Machine-learning estimates, not calculations

formula; space group; case; functional; remark; result
β-Ga2O3; C2/m; vanadium interstitial adjacent to a Na-for-Ga substitution; ML-HSE06; shallow levels aren't counted; transition level above valence band (+2/+1) 0.63 eV
rutile GeO2; P42/mnm; Mg on Ge's site next to interstitial Ni; ML-HSE06; shallow levels aren't counted; transition level above valence band (+1/0) 0.42 eV
4H-SiC; P6_3mc; C–Ag complex (C_i–Ag_C); ML-predicted HSE06; shallow levels aren't counted; transition level above valence band (0/-1) 2.01 eV
monoclinic ZrO2; P21/c; Ti on Zr's site next to interstitial Cu; ML-estimated HSE06; shallow levels aren't counted; transition level above valence band (-1/-2) 4.96 eV
2H-WS2; P63/mmc; interstitial Cr next to interstitial O; ML-predicted HSE06; shallow levels aren't counted; transition level above valence band (0/-1) 1.36 eV
beta-Si3N4; P6_3/m; O–Cr complex (O_i–Cr_i); surrogate HSE06; shallow levels aren't counted; transition level above valence band (0/-1) 2.91 eV
wurtzite AlN; P63mc; Ag on Al's site next to interstitial Al; ML-predicted HSE06; shallow levels aren't counted; transition level above valence band (+2/+1) 1.04 eV
AlAs; -; Nb–In complex (NbAl–InAl); ML-HSE06; shallow levels aren't counted; transition level above valence band (+2/+1) 0.62 eV
2H-WSe2; P6_3/mmc; Ti–Ti complex (TiW–TiW); ML-estimated HSE06; shallow levels aren't counted; transition level above valence band (0/-1) 0.1 eV
hafnon (HfSiO4); -; Cd–As complex (CdHf–AsO); ML-HSE06; shallow levels aren't counted; transition level above valence band (+3/+2) 1.45 eV
m-HfO2; -; P–Nb complex (PO–NbHf); ML-HSE06; shallow levels aren't counted; transition level above valence band (+4/+2) 2.12 eV
ZnSe; -; In–C complex (InZn–CSe); estimated HSE06; shallow levels aren't counted; transition level above valence band (0/-1) 0.62 eV
cubic In2O3; -; vanadium interstitial adjacent to a Na-for-In substitution; ML-HSE06; shallow levels aren't counted; transition level above valence band (+2/+1) 0.28 eV
α-quartz SiO2; -; Cr–Be complex (Cr_i–Be_Si); surrogate HSE06; shallow levels aren't counted; transition level above valence band (+2/+1) 0.21 eV
zinc-blende GaAs; F-43m; P on Ga's site next to interstitial H; estimated HSE06; shallow levels aren't counted; transition level above valence band (+1/-1) 1.26 eV
cubic CaF2; Fm-3m; S–B complex (SF–BCa); surrogate HSE06; shallow levels aren't counted; transition level above valence band (0/-2) 8.27 eV
hexagonal La2O3; -; Ta–Si complex (TaLa–SiLa); surrogate HSE06; shallow levels aren't counted; transition level above valence band (-1/-3) 5.08 eV
GaN; -; vacancy–Si complex (VN–SiGa); ML-estimated HSE06; shallow levels aren't counted; transition level above valence band (+2/+1) 2.43 eV
Si; -; substitutional vanadium dopant adjacent to a substitutional Ag dopant; ML-estimated HSE06; shallow levels aren't counted; transition level above valence band (0/-1) 0.71 eV
ZnO; -; S–C complex (SO–CO); estimated HSE06; shallow levels aren't counted; transition level above valence band (+2/+1) 1 eV
tetragonal SrTiO3; I4/mcm; Al on Sr's site next to W on Sr's site; estimated HSE06; shallow levels aren't counted; transition level above valence band (+3/+2) 2.99 eV
rhombohedral AlLaO3; R-3c; Mg–Ge complex (MgLa–GeLa); ML-predicted HSE06; shallow levels aren't counted; transition level above valence band (-2/-4) 5.04 eV
α-Al2O3; -; C–La complex (C_i–La_Al); ML-estimated HSE06; shallow levels aren't counted; transition level above valence band (0/-1) 5.16 eV
CuAu-I ordered InGaAs2; P-4m2; vacancy of Ga next to interstitial Cu, an ordered alloy; ML-HSE06; shallow levels aren't counted; transition level above valence band (-1/-2) 0.2 eV
monoclinic ZrHfO4; Pc; Zn–Cu complex (ZnHf–CuZr), an ordered alloy; ML-predicted HSE06; shallow levels aren't counted; transition level above valence band (+2/+1) 0.32 eV
2H-MoS2; P6_3/mmc; As–Ag complex (AsS–AgMo); ML-predicted HSE06; shallow levels aren't counted; transition level above valence band (-1/-2) 0.9 eV
diamond (C); -; Cl–N complex (Cl_i–N_C); estimated HSE06; shallow levels aren't counted; transition level above valence band (+1/0) 1.96 eV
hexagonal BN; -; B interstitial next to a Zn substitutional on B; ML-estimated HSE06; shallow levels aren't counted; transition level above valence band (+1/0) 2.17 eV
anatase TiO2; -; interstitial F atom next to a K substitutional on Ti; ML-predicted HSE06; shallow levels aren't counted; transition level above valence band (-2/-4) 2.03 eV
cubic ZnS; -; O–Ge complex (OS–GeZn); surrogate HSE06; shallow levels aren't counted; transition level above valence band (+2/0) 1.54 eV
sinoite (Si2N2O); -; P–Be complex (PN–BeSi); ML-HSE06; shallow levels aren't counted; transition level above valence band (+3/+2) 0.68 eV